Estimated by a model fitted to DFT

Q: What does estimated r2SCAN give for interstitial Fe diffusion in SiC in F-43m (3C, charge +1)?
A: The migration barrier is 2.57 eV.